ML estimates for real and hypothetical materials.

| formula | space group | theory | remark | result |
|---|---|---|---|---|
| β-Al<sub>0.75</sub>In<sub>0.25</sub>GaO<sub>3</sub>/β-Al<sub>1.5</sub>Ga<sub>0.5</sub>O<sub>3</sub> interface, pseudomorphic on β-Al<sub>1.5</sub>Ga<sub>0.5</sub>O<sub>3</sub>(010) | - | an ML model of a dielectric-dependent hybrid + spin-orbit coupling | this method failed a lab check | valence-band offset (β-Al<sub>0.75</sub>In<sub>0.25</sub>GaO<sub>3</sub> minus β-Al<sub>1.5</sub>Ga<sub>0.5</sub>O<sub>3</sub>) 0.23 eV |
| single-layer GaS supported on MoSi<sub>2</sub>(110) | - | ML-r2SCAN+rVV10 | - | work of adhesion W<sub>adh</sub> for rigid separation 0.58 J/m^2 |
| Ni(001) on MoSi2(001) (molybdenum disilicide structure) | - | ML-r2SCAN+rVV10 | this method failed a lab check | ideal work of separation 4.74 J/m^2 |
| BaBrSe | No. 71 | ML-r2SCAN+rVV10 | - | hole mass 1.57 m₀ |
| K2NiAs4O12 | Cc | ML-r2SCAN+U | - | bulk modulus B 50.0 GPa |
| scandium zirconium oxide Sc<sub>2</sub>ZrO<sub>5</sub> | No. 62 | ML-r2SCAN+rVV10 | - | total (electronic + ionic) dielectric constant 34.4 |
| Bi(0001) on PbF2(111) (fluorite structure) | - | ML-r2SCAN+rVV10 with HSE06 band edges | - | n-type Schottky barrier height 2.25 eV |
| KNaLiAs | P21/m | ML-DFT (r2SCAN) | - | modulus of elasticity in shear 11.7 GPa |